* glassy Zn0.81Al0.14La0.05O1.095: ML-r2SCAN with HSE06's shift (remark: a learned potential made the glass; this method failed a lab check) estimated optical band gap Eg from the Tauc plot 2.71 eV
* glassy As46Sb20Se34: ML-r2SCAN with HSE06's shift (remark: a learned potential made the glass; this method failed a lab check) estimated optical band gap Eg from the Tauc plot 0.94 eV
* amorphous Hf52Zr23Al15Nb10 oxide: ML-r2SCAN with HSE06's shift (remark: a learned potential made the glass; this method failed a lab check) estimated optical band gap Eg from the Tauc plot 4.55 eV
* glassy Hf0.53Si0.27Ba0.12Al0.08O1.84: ML-r2SCAN with HSE06's shift (remark: a learned potential made the glass; this method failed a lab check) estimated optical band gap Eg from the Tauc plot 5.82 eV
* glassy Ge0.53Si0.28La0.19O1.905: ML-r2SCAN with HSE06's shift (remark: a learned potential made the glass; this method failed a lab check) estimated optical band gap Eg from the Tauc plot 5.31 eV
* glassy B26Cu18Se26Si30: ML-r2SCAN with HSE06's shift (remark: a learned potential made the glass; this method failed a lab check) estimated optical band gap Eg from the Tauc plot 1.55 eV
* glassy B0.66Ca0.29Al0.05OxNy (N/(N+O) = 0.14): ML-r2SCAN with HSE06's shift (remark: a learned potential made the glass; this method failed a lab check) estimated optical band gap Eg from the Tauc plot 5.76 eV
* amorphous Ba54Si19Zr13Ti14 oxynitride with 9% N: ML-r2SCAN with HSE06's shift (remark: a learned potential made the glass; this method failed a lab check) estimated optical band gap Eg from the Tauc plot 4.20 eV
* glassy Ge27Se73: ML-r2SCAN with HSE06's shift (remark: a learned potential made the glass; this method failed a lab check) estimated optical band gap Eg from the Tauc plot 1.73 eV
* glassy La0.7Si0.3OxNy (N/(N+O) = 0.49): ML-r2SCAN with HSE06's shift (remark: a learned potential made the glass; this method failed a lab check) estimated optical band gap Eg from the Tauc plot 3.26 eV
* glassy Hf0.97Zn0.03OxNy (N/(N+O) = 0.48): ML-r2SCAN with HSE06's shift (remark: a learned potential made the glass; this method failed a lab check) estimated optical band gap Eg from the Tauc plot 3.23 eV
* glassy Hf0.55Si0.38Y0.07O1.965: ML-r2SCAN with HSE06's shift (remark: a learned potential made the glass; this method failed a lab check) estimated optical band gap Eg from the Tauc plot 5.86 eV
* glassy Y0.87K0.13OxNy (N/(N+O) = 0.21): ML-r2SCAN with HSE06's shift (remark: a learned potential made the glass; this method failed a lab check) estimated optical band gap Eg from the Tauc plot 3.24 eV
* glassy La0.61Bi0.26Zr0.13O1.565: ML-r2SCAN with HSE06's shift (remark: a learned potential made the glass; this method failed a lab check) estimated optical band gap Eg from the Tauc plot 3.58 eV
* amorphous As20Ge30Se50: ML-r2SCAN with HSE06's shift (remark: a learned potential made the glass; this method failed a lab check) estimated optical band gap Eg from the Tauc plot 1.23 eV
* glassy As27Se60Si13: ML-r2SCAN with HSE06's shift (remark: a learned potential made the glass; this method failed a lab check) estimated optical band gap Eg from the Tauc plot 1.84 eV
* glassy Hf0.81Ti0.16Si0.03O2: ML-r2SCAN with HSE06's shift (remark: a learned potential made the glass; this method failed a lab check) estimated optical band gap Eg from the Tauc plot 4.34 eV
* glassy Nb0.39Ti0.33Ba0.28O1.915: ML-r2SCAN with HSE06's shift (remark: a learned potential made the glass; this method failed a lab check) estimated optical band gap Eg from the Tauc plot 4.39 eV
* glassy Si0.89B0.11OxNy (N/(N+O) = 0.33): ML-r2SCAN with HSE06's shift (remark: a learned potential made the glass; this method failed a lab check) estimated optical band gap Eg from the Tauc plot 5.40 eV
* glassy Hf0.57Zr0.38Ti0.05O2: ML-r2SCAN with HSE06's shift (remark: a learned potential made the glass; this method failed a lab check) estimated optical band gap Eg from the Tauc plot 4.71 eV
* amorphous Ge17Sb23Te33Se27: ML-r2SCAN with HSE06's shift (remark: a learned potential made the glass; this method failed a lab check) estimated optical band gap Eg from the Tauc plot 0.88 eV
* amorphous Sr54Y39Zn7 oxide: ML-r2SCAN with HSE06's shift (remark: a learned potential made the glass; this method failed a lab check) estimated optical band gap Eg from the Tauc plot 4.18 eV
* amorphous Sb8As9Se61Pb22: ML-r2SCAN with HSE06's shift (remark: a learned potential made the glass; this method failed a lab check) estimated optical band gap Eg from the Tauc plot 1.20 eV
* glassy Si0.77Al0.23OxNy (N/(N+O) = 0.18): ML-r2SCAN with HSE06's shift (remark: a learned potential made the glass; this method failed a lab check) estimated optical band gap Eg from the Tauc plot 5.95 eV